Surrogate-model predictions

With estimated r2SCAN+rVV10, we obtain for a film of I4/mcm W5Si3 (101) on Fm-3m LiI (110) (remark: this method failed a lab check: work of separation) an ideal work of separation of 0.7 J/m^2.
With estimated r2SCAN+rVV10, we obtain for a film of Pmn21 AgCd2GaS4 (100) on Cmc21 Ag2GeS3 (100) an ideal work of separation of 0.81 J/m^2.
Calculations on a film of Cmcm Pd3S (001) on Pm-3m ScRh3 (100) with estimated r2SCAN+rVV10 yield an ideal work of separation of 3.37 J/m^2.
With estimated r2SCAN+rVV10, we obtain for a film of Pm-3m SmRh (110) on Pnma LaYO3 (100) (remark: this method failed a lab check: work of separation) an ideal work of separation of 1.78 J/m^2.